Compound, Space group, Method, Electron polaron binding energy [meV]
Ag2HgSiSe2O2, Fmm2, ML-DFT (r2SCAN), 27
Ca9Ti2Ge4O21, C2, ML-DFT (r2SCAN), 340